Estimates for ideal, clean interfaces

According to ML-r²SCAN+rVV10, Hf(0001) covered by V$_3$B$_2$(201) has an interface separation energy of 4.9 J/m2. According to ML-r²SCAN+rVV10, MnF$_2$(100) covered by OsSi(100) has an interface separation energy of 1.16 J/m2.